ML-r2SCAN+rVV10 with HSE06 band edges predicts that Ag(111)/TeO$_2$(101) has a Φ$_{Bn}$ of 1.37 eV.